Machine-learned estimates follow: all values approximate what the named method would give, and none is a calculation or measurement. Some random noise has been added.

Checked the surrogate r2SCAN segregation energy (dopant energy at the best interface site minus that inside the semiconductor) for the NiP3/Si(110) heterointerface hosting Li at an interstitial site (remark: an idealized interface) and got -0.4 eV.
The entry for Bi on a host lattice site at the interface of TiCr2 on Si(111) (remark: an idealized interface) records the surrogate r2SCAN segregation energy (best interface site versus semiconductor bulk, negative values favour pile-up) as -1.1 eV.
Question: For the amorphous Ga0.9Al0.1O1.5/Si(001) interface with Te occupying one Si site (remark: an idealized interface; a learned potential made the glass), what is the segregation energy (dopant energy at the best interface site minus that inside the semiconductor) in surrogate r2SCAN? Answer: -1.16 eV.
For reference, the surrogate r2SCAN best-site segregation energy for a substitutional Sb atom located at the Si(001)/Sb (arsenic type) boundary (remark: an idealized interface) is -0.8 eV.
The short answer is that the surrogate r2SCAN interface segregation energy (referenced to the dopant inside the semiconductor, negative if the best interface site attracts it) for a single Mo interstitial at the interface between Au3Zn and Si(111) (remark: an idealized interface) is -0.9 eV.
Here the segregation energy for the LaSi2/Ge(001) heterointerface hosting Na at an interstitial site (remark: an idealized interface) is given by surrogate r2SCAN as -1.9 eV.
If you need the interface segregation energy for an interstitial Pd atom at the boundary between Si(111) and a film of V3Sn (remark: an idealized interface), surrogate r2SCAN gives about -2.1 eV.
This section concerns the Sc3In/Si(110) interface with a substitutional Mg atom (remark: an idealized interface), whose segregation energy per atom (most stable interface position minus a position inside the semiconductor) in surrogate r2SCAN is -2.4 eV.
Applied to the FeCo2Si/Si(110) interface with interstitial Cl (remark: an idealized interface), surrogate r2SCAN gives the best-site segregation energy (interface minus semiconductor interior) as -3.9 eV.
For reference, the surrogate r2SCAN segregation energy (final minus initial energy as the dopant leaves the semiconductor interior for the best interface site) for one Ru atom in an interstitial position at the boundary between Si(110) and a film of CoSi (FeSi type) (remark: an idealized interface) is about -3.2 eV.
Next is the vanadium interstitial placed at the Ba (bcc)-on-Si(001) interface (remark: an idealized interface), where surrogate r2SCAN puts the dopant segregation energy at about -1.2 eV.
